Estimates, from a fitted model

For each compound: ML-estimated band gap [eV]; ML-estimated Debye temperature [K]; ML-estimated enthalpy of formation from the elements [eV/atom]
Ba₂Mg(LuO₂)₆, 5.19 384 -3.63
CsMg₂F₅, 10.17 367 -3.65
TlHS₂, 2.04 158 -0.18
Y3NiGaS7, 1.77 328 -1.74
Mg₀.₉₈Zn₀.₀₂F₂, 12.01 618 -3.88
Cs₂ReH₉, 5.07 161 -0.24
CuSbPbS₁.₈Se₁.₂, 1.04 196 -0.37
CuGa₀.₇Cr₀.₃O₂, 2.73 453 -1.64
MoHg₃(TeCl₃)₂, 2.47 134 -0.74
Rb₂ZnSe₂, 3.39 170 -1.23
Fe₂Tc₂O₇, 0.83 474 -1.61
In₁.₁Al₀.₉HgSe₄, 1.92 189 -0.68
Na₂SeBr₄F₂, 2.61 158 -1.32
NdPrSe₃, 1.58 234 -2.16
RbInTe₂, 1.88 141 -0.81
CsGa₀.₉₄Al₀.₀₆Se₂, 2.77 142 -1.18
CsSn₃O₆, 3.39 380 -1.96
lead(IV) sulfide (PbS₂), 1.08 206 -0.36
Na₄Ba(SiSe₃)₂, 2.93 211 -1.27
Tb0.17Ho0.83VO4, 3.66 419 -3.19
TlCu1.2Fe0.8Se2 (I4/mmm), 0.78 170 -0.32
BaCuTe₀.₁₅Se₀.₈₅F, 2.76 246 -2.22
Rb3Ti2Rh3O10, 1.68 351 -2.02
GeSr₄Br₄O₄, 4.44 250 -2.68
Zr₀.₀₉Ti₀.₉₁S₃, 1.07 330 -1.28
CsAg₅S₃ (P6̄2c), 1.32 162 -0.38
Na₀.₂K₀.₈Ag₂PS₄ (I4̄2m), 2.93 225 -0.59
Sr₂PbS₄, 1.76 222 -1.48
Cu2GeSe1.9S1.1, 1.18 268 -0.32
NbCuO₂, 1.19 398 -1.93
In0.81Ga0.19N, 1.25 417 -0.19
SrCaCuSe₃, 1.94 237 -1.60